Surrogate-model predictions

estimated HSE06 predicts that a complex of a tungsten-for-hafnium substitution and a silver-for-hafnium substitution (WHf–AgHf) in ordered Hf₀.₅Zr₀.₅O₂ [No. 7] (chemically ordered alloy) (remark: shallow levels aren't counted) has a transition level ε(4−/5−) measured from the VBM of 5.35 eV.
ML-HSE06 predicts that a complex of a missing gallium atom and a selenium-for-phosphorus substitution (VGa–SeP) in zinc-blende GaP [No. 216] (remark: shallow levels aren't counted) has a transition level ε(0/−) measured from the VBM of 0.48 eV.
surrogate HSE06 gives a complex of a strontium-for-hafnium substitution and an aluminum-for-hafnium substitution (SrHf–AlHf) in ferroelectric orthorhombic HfO₂ (remark: shallow levels aren't counted) a transition level ε(−/3−) measured from the VBM of 1.87 eV.
ML-estimated HSE06 predicts that B on Si's site next to interstitial K in Si2N2O [Cmc21] (remark: shallow levels aren't counted) has a transition level ε(+/0) measured from the VBM of 0.62 eV.
ML-predicted HSE06 gives O on N's site next to interstitial Cl in wurtzite AlN [P63mc] (remark: shallow levels aren't counted) a transition level ε(+/0) measured from the VBM of 2.14 eV.
surrogate HSE06 gives S on Ge's site next to interstitial F in zinc-blende SiGe [F-43m] (an ordered alloy) (remark: shallow levels aren't counted) a transition level ε(+/−) measured from the VBM of 1.01 eV.
surrogate HSE06 predicts that a complex of vanadium at an interstitial site and an arsenic-for-lanthanum substitution in rhombohedral LaAlO₃ [No. 167] (remark: shallow levels aren't counted) has a transition level ε(+/0) measured from the VBM of 3.42 eV.
surrogate HSE06 predicts that a complex of a nitrogen interstitial and a tantalum-for-gallium substitution (Nᵢ–Ta_Ga) in wurtzite GaN [No. 186] (remark: shallow levels aren't counted) has a transition level ε(0/−) measured from the VBM of 3.15 eV.
ML-HSE06 gives C on In's site next to a vacancy of P in zinc-blende InP [F-43m] (remark: shallow levels aren't counted) a transition level ε(+/0) measured from the VBM of 0.91 eV.
ML-predicted HSE06 gives a complex of carbon at an interstitial site and a fluorine-for-oxygen substitution (Cᵢ–F_O) in rutile TiO₂ (remark: shallow levels aren't counted) a transition level ε(3+/2+) measured from the VBM of 2.32 eV.
ML-predicted HSE06 predicts that Ba on Si's site next to interstitial H in HfSiO4 [I41/amd] (remark: shallow levels aren't counted) has a transition level ε(3+/2+) measured from the VBM of 0.13 eV.
estimated HSE06 gives a complex of potassium at an interstitial site and an aluminum-for-tungsten substitution (Kᵢ–Al_W) in 2H-WSe₂ (remark: shallow levels aren't counted) a transition level ε(−/2−) measured from the VBM of 0.62 eV.
ML-HSE06 gives a complex of lithium at an interstitial site and copper at an interstitial site (Liᵢ–Cuᵢ) in wurtzite BeO (remark: shallow levels aren't counted) a transition level ε(2+/0) measured from the VBM of 6.35 eV.
estimated HSE06 gives Be on Si's site next to interstitial H in α-quartz SiO2 [P3221] (remark: shallow levels aren't counted) a transition level ε(+/0) measured from the VBM of 0.83 eV.
ML-estimated HSE06 predicts that a complex of a phosphorus-for-silicon substitution and a germanium-for-silicon substitution (PSi–GeSi) in ZrSiO₄ [No. 141] (remark: shallow levels aren't counted) has a transition level ε(+/−) measured from the VBM of 5.48 eV.
ML-HSE06 predicts that a complex of manganese at an interstitial site and carbon at an interstitial site (Mnᵢ–Cᵢ) in Ge-I (remark: shallow levels aren't counted) has a transition level ε(0/−) measured from the VBM of 0.68 eV.
ML-predicted HSE06 predicts that a complex of copper at an interstitial site and a magnesium-for-carbon substitution (Cuᵢ–Mg_C) in 4H-SiC (remark: shallow levels aren't counted) has a transition level ε(2+/+) measured from the VBM of 0.58 eV.
surrogate HSE06 gives a complex of nickel at an interstitial site and a cadmium-for-zinc substitution (Niᵢ–Cd_Zn) in zincite (ZnO) (remark: shallow levels aren't counted) a transition level ε(+/0) measured from the VBM of 2.24 eV.
ML-estimated HSE06 gives a complex of a phosphorus-for-oxygen substitution and a magnesium-for-zirconium substitution (PO–MgZr) in monoclinic ZrO₂ (remark: shallow levels aren't counted) a transition level ε(+/3−) measured from the VBM of 3.21 eV.
ML-predicted HSE06 predicts that a complex of a lanthanum-for-zinc substitution and an indium-for-zinc substitution (LaZn–InZn) in ZnTe [No. 216] (remark: shallow levels aren't counted) has a transition level ε(2+/0) measured from the VBM of 2.22 eV.